According to ML-r2SCAN+rVV10 with HSE06 band edges, monolayer HfS2 on Pb(111) (remark: this method failed a lab check) has an electron barrier of 0.25 eV.

At the ML-r2SCAN+rVV10 with HSE06 band edges level, the RuO2(110)/WSi2N4 monolayer junction (remark: this method failed a lab check) shows an electron barrier of 2.06 eV.

According to ML-r2SCAN+rVV10 with HSE06 band edges, the 1T-TaS2/GaSe monolayer junction (remark: this method failed a lab check) has an electron barrier of 1.79 eV.

At the ML-r2SCAN+rVV10 with HSE06 band edges level, the HfTe2/antimonene monolayer junction (remark: this method failed a lab check) shows an electron barrier of 1.39 eV.

According to ML-r2SCAN+rVV10 with HSE06 band edges, the Ni(100)/InSe monolayer junction (remark: this method failed a lab check) has an electron barrier of 0.58 eV.

At the ML-r2SCAN+rVV10 with HSE06 band edges level, monolayer ZrSe3 on Au(110) (remark: this method failed a lab check) shows an electron barrier of 0.31 eV.

According to ML-r2SCAN+rVV10 with HSE06 band edges, the Sb(0001)/PtSe2 monolayer junction (remark: this method failed a lab check) has an electron barrier of 0.41 eV.

At the ML-r2SCAN+rVV10 with HSE06 band edges level, the MoSi2(110)/GaTe monolayer junction (remark: this method failed a lab check) shows an electron barrier of 0.49 eV.

According to ML-r2SCAN+rVV10 with HSE06 band edges, the AuAl2(111)/BiOCl monolayer junction (remark: this method failed a lab check) has an electron barrier of -0.37 eV.

At the ML-r2SCAN+rVV10 with HSE06 band edges level, the Ta(100)/SnS monolayer junction (remark: this method failed a lab check) shows an electron barrier of 0.88 eV.

According to ML-r2SCAN+rVV10 with HSE06 band edges, the Ru(0001)/Sb2Te3 monolayer junction (remark: this method failed a lab check) has an electron barrier of -0.26 eV.

According to ML-r2SCAN+rVV10 with HSE06 band edges, the VN(100)/ZrNCl monolayer junction (remark: this method failed a lab check) has an electron barrier of 0.09 eV.

At the ML-r2SCAN+rVV10 with HSE06 band edges level, the CoSi2(111)/PbI2 monolayer junction (remark: this method failed a lab check) shows an electron barrier of 0.74 eV.

According to ML-r2SCAN+rVV10 with HSE06 band edges, the Nb(100)/ZrSe2 monolayer junction (remark: this method failed a lab check) has an electron barrier of 0.43 eV.

At the ML-r2SCAN+rVV10 with HSE06 band edges level, the NbSe2/MoSSe monolayer (S side down) junction (remark: this method failed a lab check) shows an electron barrier of 1.18 eV.

According to ML-r2SCAN+rVV10 with HSE06 band edges, the Au(110)/HfS2 monolayer junction (remark: this method failed a lab check) has an electron barrier of 0.29 eV.